Compound, Functional, Remark, Hole barrier from the first layer into the second [eV]
BiAlO3/AgNbO3 on GdScO3(001), an ML model of a dielectric-dependent hybrid + SOC, this method failed a lab check, -0.3
"La0.5Y0.5ScO3/K0.5Ag0.5Nb0.75Sb0.25O3 heterojunction, coherently strained to (001)-oriented K0.5Ag0.5Nb0.75Sb0.25O3", an ML model of a dielectric-dependent hybrid + SOC, this method failed a lab check, -0.2
"PbSnO3/KTaO3 heterojunction, coherently strained to (001)-oriented Sr0.5Ca0.5ZrO3", an ML model of a dielectric-dependent hybrid + SOC, this method failed a lab check, 0.5
"β-(In0.125Ga0.875)2O3/β-Al1.25In0.25Ga0.5O3 heterojunction, coherently strained to (−201)-oriented β-Al1.25In0.5Ga0.25O3", an ML model of a dielectric-dependent hybrid + SOC, this method failed a lab check, 0.3
"β-Al0.5In0.5GaO3/β-AlGaO3 heterojunction, coherently strained to (−201)-oriented β-Ga2O3", an ML model of a dielectric-dependent hybrid + SOC, this method failed a lab check, 0.6
"PbSn0.5Ti0.5O3/PbSnO3 heterojunction, coherently strained to (001)-oriented LaScO3", an ML model of a dielectric-dependent hybrid + SOC, this method failed a lab check, 0.2
"NaSbO3/SrSnO3 heterojunction, coherently strained to (001)-oriented SrTiO3", an ML model of a dielectric-dependent hybrid + SOC, this method failed a lab check, -0.1
"PbHfO3/BaZrO3 heterojunction, coherently strained to (001)-oriented SrZrO3", an ML model of a dielectric-dependent hybrid + SOC, this method failed a lab check, 1.1
"SrHfO3/BiAlO3 heterojunction, coherently strained to (001)-oriented Ca0.5Pb0.5HfO3", an ML model of a dielectric-dependent hybrid + SOC, this method failed a lab check, -1.1
"PbTiO3/LaScO3 heterojunction, coherently strained to (001)-oriented AgNbO3", an ML model of a dielectric-dependent hybrid + SOC, this method failed a lab check, 1.0
"β-AlGaO3/β-(In0.125Ga0.875)2O3 heterojunction, coherently strained to (010)-oriented β-Al0.75Ga1.25O3", an ML model of a dielectric-dependent hybrid + SOC, this method failed a lab check, 0.0
Sr0.5Pb0.5SnO3/AgNbO3 on BaTiO3(001), an ML model of a dielectric-dependent hybrid + SOC, this method failed a lab check, -0.2
"LaSc0.25Y0.75O3/KTaO3 heterojunction, coherently strained to (001)-oriented NdScO3", an ML model of a dielectric-dependent hybrid + SOC, this method failed a lab check, 0.0
BiAl0.25Sc0.75O3/AcAl0.75Lu0.25O3 on CaTiO3(001), an ML model of a dielectric-dependent hybrid + SOC, this method failed a lab check, 0.9
β-Al0.25In0.5Ga1.25O3/β-Al0.75In0.5Ga0.75O3 on β-Ga2O3(001), an ML model of a dielectric-dependent hybrid + SOC, this method failed a lab check, 0.1
"K0.5Na0.5TaO3/Sr0.5Pb0.5ZrO3 heterojunction, coherently strained to (001)-oriented LaAl0.5Y0.5O3", an ML model of a dielectric-dependent hybrid + SOC, this method failed a lab check, -1.1
"β-Al1.25In0.25Ga0.5O3/β-(Al0.75Ga0.25)2O3 heterojunction, coherently strained to (001)-oriented β-Ga2O3", an ML model of a dielectric-dependent hybrid + SOC, this method failed a lab check, 0.1
"Ca0.5Pb0.5ZrO3/Sr0.5Ca0.5Zr0.75Ti0.25O3 heterojunction, coherently strained to (001)-oriented Ca0.5Pb0.5SnO3", an ML model of a dielectric-dependent hybrid + SOC, this method failed a lab check, 1.4
Ca0.5Pb0.5HfO3/SrHfO3 on SrTiO3(001), an ML model of a dielectric-dependent hybrid + SOC, this method failed a lab check, 1.6
"β-(Al0.75In0.25)2O3/β-(Al0.625Ga0.375)2O3 heterojunction, coherently strained to (−201)-oriented β-AlIn0.25Ga0.75O3", an ML model of a dielectric-dependent hybrid + SOC, this method failed a lab check, 0.3
"β-(Al0.75Ga0.25)2O3/β-(In0.125Ga0.875)2O3 heterojunction, coherently strained to (010)-oriented β-In0.25Ga1.75O3", an ML model of a dielectric-dependent hybrid + SOC, this method failed a lab check, -0.1
"SrZr0.75Ti0.25O3/Sr0.5Pb0.5ZrO3 heterojunction, coherently strained to (001)-oriented PbSnO3", an ML model of a dielectric-dependent hybrid + SOC, this method failed a lab check, -1.1
Na0.5Ag0.5TaO3/LaAl0.75Y0.25O3 on SrTiO3(001), an ML model of a dielectric-dependent hybrid + SOC, this method failed a lab check, 0.6
"β-Al0.25In0.25Ga1.5O3/β-(Al0.625Ga0.375)2O3 heterojunction, coherently strained to (010)-oriented β-Al0.75Ga1.25O3", an ML model of a dielectric-dependent hybrid + SOC, this method failed a lab check, 0.1